Compound & Theory & Areal energy density of the interface [J m⁻²] \\
\hline
Ti$_5$Ge$_3$ contact on AlGaN$_2$(000-1) & ML-r²SCAN & 0.49 \\